Estimates for ideal, clean interfaces

We ran estimated r2SCAN+rVV10 on a film of ZrSi2(010) on ZrGe2(010) and found that its work of separation (WoS) is 4.15 J/m2.

We ran estimated r2SCAN+rVV10 on a film of TiIr3(100) on WSi2(110) and found that its work of separation (WoS) is 5.45 J/m2.

When Fm-3m Co(111) on P212121 KAs(010) is calculated with estimated r2SCAN+rVV10 (remark: this method failed a lab check: work of separation), the work of separation (WoS) is 0.86 J/m2.

We ran estimated r2SCAN+rVV10 on a film of NbSe3(001) on ZrS(001) and found that its work of separation (WoS) is 0.59 J/m2.